amorphous Ga–Ge–Se (23 at.% Ga, 50 at.% Ge and 27 at.% Se) | ML-r2SCAN+rVV10 (remark: a learned potential made the glass) | density (d) 5.1 g/cm³
GaAs/GaP interface, coherently strained to (001)-oriented GaSb | ML-HSE06 + spin-orbit coupling (remark: this method failed a lab check) | conduction-band offset (GaP minus GaAs) 0.1 eV
strontium iridium antimonide (SrIr2Sb2) (C2/m, #12), (100)-oriented surface | ML-r2SCAN | electron work function 3.0 eV
TiTlCu3Cl2F7 (I4/mcm, #140) | ML-r2SCAN | formation enthalpy -2.2 eV per atom
nickel cerium sulfide (NiCeS3) (R-3, #148) | ML-r2SCAN+U | shear modulus G 33 GPa
langbeinite (sulfate of potash magnesia) | ML-HSE06 | formation enthalpy -2.0 eV per atom
bilayer of BOBr | ML-r2SCAN+rVV10 (remark: this method failed a lab check) | work of adhesion (Wad) 0.18 J m⁻²
TiN(001)–Nb2O5(100) interface | ML-r2SCAN+rVV10 with HSE06 band edges | Schottky barrier Φn 0.4 eV
iron(III) bromide (Pm-3m, #221), point defect O_Br | ML-r2SCAN with HSE06 band edges (remark: further charges may be stable) | (0/+) CTL above the VBM 0.6 eV
P-3m1 La2O2S(01-11) on P-421m BaS3(001), fit 2 | ML-r2SCAN+rVV10 with HSE06 band edges | valence-band offset (La2O2S minus BaS3) 0.3 eV
intermetallic BaNi4In6 (I-42m, #121), (110)-oriented surface | ML-RPBE | C adsorption energy (RPBE) 2.6 eV
CdY2GeN4 (I-4) | ML-r2SCAN+rVV10 | bulk elastic modulus 137 GPa
Ta6NbW3 (P-421m) | ML-r2SCAN | shear modulus G 65 GPa
scandium vanadium silicide (ScV3Si2) (C2/m, #12), (20-1)-oriented surface | ML-r2SCAN | DFT-r2SCAN adsorption energy of atomic oxygen -2.6 eV
La0.5Bi0.5Al0.5Sc0.5O3/NaNbO3 interface, coherently strained to (001)-oriented BaSn0.5Ti0.5O3 | an ML model of a dielectric-dependent hybrid + spin-orbit coupling (remark: this method failed a lab check) | valence-band offset (La0.5Bi0.5Al0.5Sc0.5O3 minus NaNbO3) 0.3 eV
AsH3OF4 (P1) | ML-r2SCAN+rVV10 | formation enthalpy -1.7 eV per atom